Properties predicted by machine learning for materials that may not exist (not calculations)

[ML-r²SCAN+rVV10] SiOSe [P2_1/c]: Young's modulus = 29 GPa
[ML-r2SCAN meta-GGA] Al2BeScMg [P4/mbm]: Young's modulus = 138 GPa
[ML-r2SCAN meta-GGA] Sr7Nb8O24 [Pm]: Young's modulus = 237 GPa
[ML-r2SCAN meta-GGA] In3C2 [P-1]: Young's modulus = 57 GPa
[ML-r2SCAN meta-GGA] SrAuAl3 [I4mm]: Young's modulus = 104 GPa
[ML-r2SCAN meta-GGA] V2TaB4 [Immm]: Young's modulus = 578 GPa
[ML-r2SCAN meta-GGA] Li2SiF6 [P2_1/c]: Young's modulus = 69 GPa
[ML-r2SCAN meta-GGA] Y4NiSeS2 [P2/m]: Young's modulus = 113 GPa
[ML-r2SCAN meta-GGA] Sc2MoMn3 [C2/m]: Young's modulus = 115 GPa
[ML-r2SCAN meta-GGA] InAu4MgZr2 [R-3m]: Young's modulus = 77 GPa
[ML-GGA-PBEsol] Sc12Se3S8N [I4/m]: Young's modulus = 151 GPa
[ML-r2SCAN meta-GGA] ZnLaS [P6_3mc]: Young's modulus = 85 GPa
[ML-r²SCAN+rVV10] TlBiTe [P21/c]: Young's modulus = 28 GPa
[ML-r2SCAN meta-GGA] HfAuGa4 [F-43m]: Young's modulus = 89 GPa
[ML-r2SCAN meta-GGA] W3Ta3B4 [Amm2]: Young's modulus = 539 GPa
[ML-r2SCAN meta-GGA] HfIr6InB [F-43m]: Young's modulus = 373 GPa
[ML-r²SCAN+rVV10] NaSbS8O8F6 [P-1]: Young's modulus = 15 GPa
[ML-r2SCAN meta-GGA] HfGeAs [P4/nmm]: Young's modulus = 186 GPa
[ML-r²SCAN+rVV10] CdHg2Te2S [I-4m2]: Young's modulus = 36 GPa
[ML-r2SCAN meta-GGA] Fe2Cd3RaP8 [C2]: Young's modulus = 92 GPa
[ML-r²SCAN+U] Sn3Tc2Fe5Al6O24 [P-1]: Young's modulus = 204 GPa
[ML-r2SCAN meta-GGA] ZnReTi2 [P4/mmm]: Young's modulus = 202 GPa
[ML-r²SCAN+rVV10] CaRb2O2 [I4/mmm]: Young's modulus = 33 GPa
[ML-r2SCAN meta-GGA] NbMg2N3 [Cmc2_1]: Young's modulus = 140 GPa